Sr6P3Sb in R-3, (21-34) face; ML-r2SCAN; IP 3.05 eV